Machine-learning estimates (not calculations)

BaHf$_{0.25}$Ti$_{0.75}$O$_3$–lead metastannate heterointerface, (001) orientation, at the in-plane lattice constant of K$_{0.5}$Na$_{0.5}$NbO$_3$ by an ML model of a dielectric-dependent hybrid + SOC (remark: this method failed a lab check) -> valence band lineup (BaHf$_{0.25}$Ti$_{0.75}$O$_3$ measured from PbSnO$_3$) -0.51 eV
largely disordered Ca$_3$Hf/zirconia by ML-r²SCAN (remark: a learned potential made the glass; this method failed a lab check) -> effective work function (EWF) 3.48 eV